Properties predicted by machine learning for possibly hypothetical materials

K0.5Na0.5NbO3/CaHf0.25Ti0.75O3 on LaAlO3(001) / an ML model of a dielectric-dependent hybrid + SOC (remark: this method failed a lab check) / valence band offset E_v(K0.5Na0.5NbO3) − E_v(CaHf0.25Ti0.75O3) 0.07 eV
BiInTe (space group Pnma), temperature: 300 / ML-r²SCAN+rVV10 / lattice contribution to the thermal conductivity at 300 K (directional average, single isotope per element, r2SCAN + BTE) 2.55 W/(m K)
orthorhombic W3MoU2O18 (space group #47) / ML-r²SCAN+rVV10 / estimated band gap E_g 1.49 eV
monoclinic MgSiAsP (space group #9), Gd_Mg center / ML-r²SCAN with HSE06 band edges (remark: further charges may be stable; 4f levels left out) / (+1/0) level relative to the valence band maximum 1.81 eV
rhombohedral Mg3YCa3LiSeS7 (space group #160), S_i center, optimal growth conditions for forming the defect / ML-r²SCAN+rVV10 with HSE06 band edges (remark: further charges may be stable) / formation energy for E_F in the middle of the band gap 1.76 eV
CdFe2CuO5 (space group P2) / ML-r²SCAN and HSE06 / ε_inf 5.32
Ag3TcCl8 (space group C222) / ML-r²SCAN+rVV10 / ΔH_f -0.78 eV per atom
tetragonal Y14Ca2Si13Ge3 (space group #129), (001) facet / ML-r2SCAN / surface energy per unit area 0.56 J m-2
trigonal CaZn2As2(0001) covered by hexagonal Pt2Ge(10-10) / ML-r²SCAN+rVV10 (remark: this method failed a lab check) / separation work 1.67 J m-2
orthorhombic La4ZnO7 (space group #63), (100) facet, from the bulk band edges / ML-r2SCAN / ionization potential (IP) 4.32 eV
orthorhombic Ba2PdF6(100) covered by cubic TbHg(110) / ML-r²SCAN+rVV10 (remark: this method failed a lab check) / separation work 2.49 J m-2
tetragonal SrTiN2(001) with a cubic Pd(100) overlayer / ML-r²SCAN+rVV10 with HSE06 band edges (remark: this method failed a lab check) / n-type barrier height 0.67 eV
Ti3CrIn2N2 (space group P3m1), (01-11) surface / ML-r2SCAN / surface energy per unit area 1.59 J m-2
C14 V2Zr, (10-10) facet / ML-r2SCAN / surface energy per unit area 1.99 J m-2
triclinic Al2Ba7O10 (space group #2) / ML-r²SCAN+U+rVV10 / bulk modulus B_0 76 GPa
monoclinic PbFe4KOF15 (space group #12) / ML-r²SCAN+U / ΔH_f -2.54 eV per atom
orthorhombic AlTeAt (space group #62), Y_Al center / an ML model of the study of a defect (r²SCAN+rVV10, against HSE06's band edges, with one trapped carrier's self-interaction removed) (remark: further charges may be stable) / defect formation enthalpy at mid-gap E_F under the growth conditions most favourable to the defect 1.28 eV
FrK2As (space group P63cm) / ML-r²SCAN+rVV10 / valence-band hole effective mass 2.72 m_0
hexagonal In2Ti2N (space group #194) / ML-PBEsol / modulus of rigidity 64 GPa
Im-3m Nb(111) on Pm-3m BaMoO3(110) / ML-r²SCAN+rVV10 (remark: this method failed a lab check) / separation work 2.52 J m-2
cubic PaAlBa2O6 (space group #225), N_O center / an ML model of the study of a defect (r²SCAN, against HSE06's band edges) (remark: further charges may be stable) / defect formation enthalpy at mid-gap E_F under the growth conditions most favourable to the defect 1.72 eV
monoclinic Zr6As5Se (space group #12) / ML-r²SCAN+rVV10 / Drude plasma frequency 4.32 eV
orthorhombic MgSr2Se3 (space group #62), Mg_i center / ML-HSE06 (remark: further charges may be stable) / (+1/0) level relative to the valence band maximum 2.88 eV
trigonal GaAgCaF6 (space group #163) / ML-PBEsol+U / low-frequency dielectric constant 6.7
Ga0.4375Al0.5625As–AlAs heterointerface, strained to AlAs (001) / ML-HSE06 + SOC (remark: this method failed a lab check) / conduction band offset E_c(AlAs) − E_c(Al0.5625Ga0.4375As) -0.24 eV
triclinic ordered InTe0.5Se2.5 (space group #2), (2-11) facet, from the bulk band edges / ML-r²SCAN+rVV10 / ionization potential (IP) 5.66 eV
AuMg on a-HfO2 / ML-r2SCAN (remark: a learned potential made the glass; this method failed a lab check) / Φ_m,eff 3.50 eV
PdSi/c-BN(001) / ML-r2SCAN / interfacial energy 3.87 J m-2
Ba2CaS3 (space group Cmc21) / ML-r2SCAN / ε_inf 4.10
cubic CdSe(110) with a cubic Rh(110) overlayer / ML-r²SCAN+rVV10 with HSE06 band edges (remark: this method failed a lab check) / n-type barrier height -0.13 eV
orthorhombic BiCdGdNd5O12 (space group #31) / ML-r2SCAN / valence-band hole effective mass 5.7 m_0
monoclinic WO3 (space group #14), H_i center, optimal growth conditions for forming the defect / ML-r²SCAN with HSE06 band edges (remark: further charges may be stable) / formation energy for E_F in the middle of the band gap -1.00 eV